Y₂PrRh₂ in Cmmm, No. 65 was studied in ML-DFT-r2SCAN, where its ε″ (interband, 2 eV) equals 19.0. NbVPd in P-1 was studied in ML-DFT-r2SCAN, where its ε″ (interband, 2 eV) equals 29.2. Ca₅Y₅Al₄Ga₄Ni₂ in Pm, No. 6 was studied in ML-DFT-r2SCAN, where its ε″ (interband, 2 eV) equals 18.3. Within ML-DFT-r2SCAN, SrIrGa₃ in Cmcm, No. 63 is found to have an ε″ (interband, 2 eV) of 17.8. CoRh₂Ir in P4/mmm, No. 123 was studied in ML-DFT-r2SCAN, where its ε″ (interband, 2 eV) equals 35.1. Within ML-DFT-r2SCAN, MnRh₂AsN in P4/mmm, No. 123 is found to have an ε″ (interband, 2 eV) of 20.8. Within ML-DFT-r2SCAN, U₅Ba₂B₈ in P4/mbm, No. 127 is found to have an ε″ (interband, 2 eV) of 19.9. Within ML-DFT-r2SCAN, SmAu₂Pd₂ in P4/nmm, No. 129 is found to have an ε″ (interband, 2 eV) of 17.6.